Calculated results with some random noise added

monoclinic HfO2 (P21/c), N on O's site next to interstitial Cu / approximate HSE06 / binding energy (positive if they attract) (N_O(+2) + Cu_i(+2) → N_O–Cu_i(+4)) -0.54 eV